This document contains no calculations or measurements, only machine-learned estimates of what each named method would give. Some random noise has been added.

For the binding energy (neutral pair relative to its separate neutral parts, positive if bound) of substitutional Ni on the Si site immediately neighbouring the O interstitial in SiGe, estimated HSE06 yields 0.4 eV.
We report the estimated HSE06 neutral binding energy (referenced to the two isolated neutral defects, positive if pairing is favoured) for the Ta interstitial and one Al atom in place of a host Ge atom in adjacent positions in the Ge (Fd-3m) lattice as about 1.2 eV.
Based on estimated HSE06, the binding energy (neutral pair relative to its separate neutral parts, positive if bound) for interstitial Cr immediately neighbouring a single C interstitial in Ge (Fd-3m) is estimated at 2.3 eV.
The entry for Ru occupying one Si site and F occupying one Si site in adjacent positions in the silicon lattice records the estimated HSE06 binding energy (drop in energy from two distant neutral defects to one neutral pair) as 2.23 eV.
In estimated HSE06, the pair binding energy (energy of the isolated neutral defects minus that of the neutral pair) associated with Sb occupying one Si site in the first coordination shell of a single Ca atom replacing Si in silicon is 1.71 eV.
In this work, the attachment energy (one extra neutral interstitial joining a neutral cluster, positive if bound) for the defect in Ge made by adding the Nb interstitial to a complex of one vacancy and four Zn on adjoining lattice sites at the estimated HSE06 level is 2.2 eV.
The estimated HSE06 functional places the incremental interstitial binding energy for one vanadium atom in an interstitial position attached to a cluster of one S substituted next to a vacancy in silicon (remark: all defects neutral) at about 3.1 eV.
At the estimated HSE06 level, the binding energy (drop in energy from two distant neutral defects to one neutral pair) for an extra Pt atom between lattice sites with the Sc interstitial as its nearest neighbour in SiGe is 1.6 eV.
For the binding energy of the added interstitial of a single Zn interstitial added to the NV cluster in germanium (remark: all defects neutral), estimated HSE06 yields about 4.4 eV.
